Surrogate-model predictions

When an Al vacancy beside Si on the N site in wurtzite AlN is calculated with ML-estimated HSE06 (remark: shallow levels aren't counted), the transition level above valence band (+4/+3) is 1.21 eV.
When a Mn atom at an interstitial site beside Si on the O site in Hf0.5Zr0.5O2 in hafnia's polar orthorhombic form, with Hf and Zr in alternate (001) planes is calculated with ML-HSE06 (remark: shallow levels aren't counted), the ε(+2/+1) above the valence band maximum is 2.72 eV.
When the 1NN complex of Mo at a site normally held by B with C occupying one B site in h-BN (P63/mmc) is calculated with ML-HSE06 (remark: shallow levels aren't counted), the thermodynamic charge transition level (+1/0) from the valence band is 3.32 eV.